Machine-learning estimates, not calculations

formula  method  remark  work of separation [J/m²]
W$_5$Si$_3$ (110) [I4/mcm]/LaPt$_2$ (110) [Fd$\bar{3}$m]  surrogate r²SCAN+rVV10  -  3.38
AlTi$_4$N$_3$ (0001) [P6$_3$/mmc]/TlI (010) [Cmcm]  surrogate r²SCAN+rVV10  this method failed a lab check: work of separation  1.3
Pnnm InS(010) on Fm-3m KBr(110)  surrogate r²SCAN+rVV10  -  0.41
Fm-3m LiF(100) on Fd-3m CoAl2O4(100)  surrogate r²SCAN+rVV10  -  0.8
W (110) bonded to Mo$_2$B (101) (CuAl2 type)  surrogate r²SCAN+rVV10  this method has passed no lab check, and failed one on pairs that react  5.31
Pd$_3$Te$_2$ (110) [Cmcm]/BiS$_2$ (10$\bar{1}$) [C2/m]  surrogate r²SCAN+rVV10  this method failed a lab check: work of separation  1.11
KBiS$_2$ (10$\bar{1}$4) [R$\bar{3}$m]/ZrO$_2$ (111) [Fm$\bar{3}$m]  surrogate r²SCAN+rVV10  -  0.49
CdSiAs$_2$ (101) [I$\bar{4}$2d]/Si (100) [Fd$\bar{3}$m]  surrogate r²SCAN+rVV10  -  1.04
Sb$_2$Te$_3$ (0001) [R$\bar{3}$m]/SrMg$_2$Sb$_2$ (0001) [P$\bar{3}$m1]  surrogate r²SCAN+rVV10  -  0.38
Ti$_2$AlN (0001) [P6$_3$/mmc]/BaF$_2$ (110) [Fm$\bar{3}$m]  surrogate r²SCAN+rVV10  this method failed a lab check: work of separation  0.75
AgMg (110) bonded to TaN-terminated TaN (0001) (ε-TaN structure)  surrogate r²SCAN+rVV10  this method has passed no lab check, and failed one on pairs that react  2.32
Fe$_3$Al$_2$Si$_4$ (010) [Cmcm]/AcH$_2$ (111) [Fm$\bar{3}$m]  surrogate r²SCAN+rVV10  -  1.87